Estimated by a model fitted to DFT

When Nb on Hf's site next to Si on Hf's site in o-HfO2 in Pca21 is calculated with estimated HSE06, the stabilization energy of the pair in Nb_Hf(0) + Si_Hf(0) → Nb_Hf–Si_Hf(0) is 0.17 eV.